Estimates for ideal, clean interfaces

P63/mmc Co(0001) on Cmcm ScSi(111)
functional: ML-predicted r2SCAN+rVV10
interface separation energy: 3.34 J/m^2